# Approximate values from a learned model for materials that may not exist (not first-principles results)

non-crystalline As63Te27S10 by ML-r2SCAN+rVV10 (remark: a learned potential made the glass) -> density 4.9 g/cm³
Mg2Au5 (space group I4/mmm) by ML-DFT (r2SCAN) -> estimated band gap 0.0 eV
In0.875Ga0.125As/InAs0.6875P0.3125 on AlAs(110) by ML-HSE06 + SOC (remark: this method failed a lab check) -> hole barrier from the first layer into the second 0.1 eV
non-crystalline Lu2O3-Nb2O5-GeO2 (molar ratio 54:23:23) by ML-DFT (r2SCAN) (remark: a learned potential made the glass) -> static dielectric constant 16